Machine-learning estimates, not calculations

| compound | symmetry | system | functional | remark | result |
|---|---|---|---|---|---|
| hexagonal SiC | No. 186 | interstitial vanadium diffusion, 4H, +3 charge state | ML-predicted DFT-r2SCAN | - | migration barrier 2.86 eV |
| diamond cubic Si | - | Pt–N complex (Pt_Si–Nᵢ) | ML-estimated DFT-HSE06 | shallow levels aren't counted | (0/+) level relative to the valence band maximum 0.34 eV |